Machine-learning estimates for possibly hypothetical materials (not simulated directly):

We ran ML-r2SCAN on a (011) slab of Si3As2Se3 [P1] and found that its adsorption energy of H by r2SCAN is -0.26 eV.

We ran ML-r2SCAN on the (0001) surface of NbZrN2 [P63/mmc] and found that its work function is 4.40 eV.

We ran ML-HSE06 + SOC on the In0.6875Al0.3125As/AlAs0.125Sb0.875 interface on a (001) GaSb substrate (remark: this method failed a lab check) and found that its electron barrier from the first layer into the second is 0.98 eV.

When melt-quenched amorphous In-S-Ge (39 at.% S and 14 at.% Ge, balance In) is calculated with ML-r2SCAN+rVV10 (remark: a learned potential made the glass), the formation energy is -0.39 eV/atom.

We ran ML-r2SCAN on Sn on 4H-SiC(0001) and found that its interface energy is 1.61 J/m².

We ran ML-HSE06 on AlPdRhSe4 [Imma] and found that its predicted band gap is 0.00 eV.

When a Mg atom occupying a Lu lattice site (MgLu) in LuTaO4 [P2/c] is calculated with ML-HSE06 (remark: further charges may be stable), the transition level above valence band (0/-1) is 0.53 eV.

We ran ML-r2SCAN, quasi-harmonic to first order on Ni4Si3 [I-43d] and found that its mean linear thermal expansion at 300 K by r2SCAN is 11.9 10⁻⁶/K.

We ran ML-r2SCAN+rVV10 on Zn5YTe6 [C2/m] and found that its bulk modulus is 45.1 GPa.

When a neutral Ba vacancy in Ba3Lu4O9 [R-3m] (Ba-rich) is calculated with ML-r2SCAN, the defect formation energy is 7.60 eV.

We ran ML-r2SCAN with HSE06 band edges on a Zr atom occupying a Sc lattice site (ZrSc) in Sc2Ti2O7 [C2/m] (remark: further charges may be stable) and found that its transition level above valence band (+1/0) is 4.46 eV.

When the GaAs0.875P0.125/AlAs0.875P0.125 interface on a (110) GaAs0.25P0.75 substrate is calculated with ML-HSE06 + SOC (remark: this method failed a lab check), the hole barrier from the first layer into the second is 0.61 eV.